Machine-learning estimates for materials that may not exist (not first-principles results)

Compound & Functional & Interfacial energy σ [J/m²] \\
\hline
TiSb2/4H-SiC(0001) Schottky junction & ML-r²SCAN & 1.71 \\